Machine-learning estimates, not calculations

{"formula": "baddeleyite-type HfO2", "case": "K on Hf's site next to interstitial Hf", "xc": "estimated HSE06", "binding energy of the neutral pair [eV]": 11.26}
{"formula": "silicon", "case": "extra, interstitial C atom next to a Li interstitial", "xc": "surrogate HSE06", "binding energy (positive if they attract) (C_i(-1) + Li_i(+1) → C_i–Li_i(0)) [eV]": 1.21}
{"formula": "zinc-blende GaSb", "case": "Mo substituting for Ga as a nearest neighbour of Ga at a site normally held by Sb", "xc": "ML-HSE06", "neutral binding energy [eV]": 1.11}
{"formula": "β-Ga2O3", "case": "Nb replacing a Ga atom beside C in place of one O atom", "xc": "surrogate HSE06", "binding energy (positive if they attract) (Fermi level at the conduction band's bottom) [eV]": 0.8}